Estimates only: a machine-learned model predicted what each named method would give, and no value below is a calculation or measurement. Some random noise has been added.

According to estimated r2SCAN, the energy of segregation (dopant at the optimal interface site minus dopant in the semiconductor) for the S-on-Si substitution at the buried interface of amorphous Nb2O5-covered Si(001) (remark: an idealized interface; a learned potential made the glass) equals -3.2 eV.
Note that the estimated HSE06 defect-pair binding energy (all species neutral, positive for attraction) for a substitutional La atom and the O interstitial on neighbouring sites in silicon is about 1.46 eV.
With estimated r2SCAN, the segregation energy per dopant atom for Be on the Ge sublattice at the interface of Ge(111) with an overlayer of W (remark: an idealized interface) is about -0.8 eV.
Next is one Li atom in an interstitial position as a nearest neighbour of one Ca atom in place of a host Al atom in θ-Al2O3, where estimated HSE06 puts the binding energy (drop in energy from two distant neutral defects to one neutral pair) at 5.66 eV.
What does estimated HSE06 give for the neutral-pair binding energy of the Cu interstitial and a single Cr interstitial side by side in 3C-SiC? 1.27 eV.
Density functional theory with estimated r2SCAN+rVV10 puts the film-substrate work of separation (including relaxation, with the impurity remaining on the surface where it is more stable) for Sn(100) on rock salt-type KCl(001) with a sheet density of 4.3e14 Cr atoms per cm² trapped beneath the film (remark: this method failed a lab check: a work of adhesion's change between two substrates) at 0.5 J/m².
If estimated HSE06 is used for bulk 2H-WSe2 containing the Ti_i defect and a single vanadium interstitial as nearest neighbours (remark: all defects neutral), the resulting pair binding energy is 1.59 eV.
Next is interstitial Zn paired with Mo at an interstitial site at nearest-neighbour distance in zinc-blende GaP, where estimated HSE06 puts the binding energy (separated minus paired, all defects neutral) at about 1.0 eV.
The estimated r2SCAN value of the best-site segregation energy (interface minus semiconductor interior) for one Pd atom in an interstitial position located at the Si(110)/Mo boundary (remark: an idealized interface) is about -1.9 eV.
The predicted energy of segregation (dopant at the optimal interface site minus dopant in the semiconductor) for an extra Mn atom between lattice sites at an interface site in the Hf5Ga3/SiGe(110) stack (remark: an idealized interface), using estimated r2SCAN, is about -3.2 eV.
In estimated HSE06, the sequential binding energy (energy with which the preformed neutral cluster holds one further neutral interstitial) associated with one Li atom in an interstitial position held at the dopant-decorated vacancy S2V in Si is 1.6 eV.
Next is RuSi(110) (caesium chloride structure) coated with TiN(001), with a sheet density of 3.7e14 B atoms per cm² at the boundary (remark: not checked against measurements), where estimated r2SCAN puts the work of adhesion (energy per area to part the interface into relaxed surfaces, leaving the impurity where the energy is lower) at 1.9 J/m2.
As for the nearest-neighbour pair of substitutional W on the Ge site and W substituting for Si in SiGe, the binding energy (drop in energy from two distant neutral defects to one neutral pair) with estimated HSE06 comes out at 1.54 eV.
The estimated HSE06 result for the total binding energy of a complex of one vacancy and one Ge and one Bi on adjoining lattice sites in silicon (remark: all defects neutral) is 2.8 eV.
Question: For an interstitial Ti atom at the buried interface of PtGe2-covered Ge(001) (remark: an idealized interface), what is the segregation energy (final minus initial energy as the dopant leaves the semiconductor interior for the best interface site) in estimated r2SCAN? Answer: -3.1 eV.
For CoSi2(111) (fluorite structure) coated with Ag(001), with a sheet density of 8.2e14 Cr atoms per cm² at the boundary (remark: this method has passed no lab check, and failed one on pairs that react), estimated r2SCAN+rVV10 gives the impurity-modified work of separation as about 2.89 J/m2.
Density functional theory with estimated r2SCAN+rVV10 puts the relaxed film-substrate work of separation for In(101)/Co2Si-type Ni2Si(210) with C at a coverage of 0.50 ML between film and substrate (remark: this method has passed no lab check, and failed one on pairs that react) at 1.79 J/m².
Note on a complex of O on the As sublattice and interstitial N at nearest-neighbour separation in zinc-blende BAs: neutral-state binding energy with estimated HSE06 is 3.2 eV.
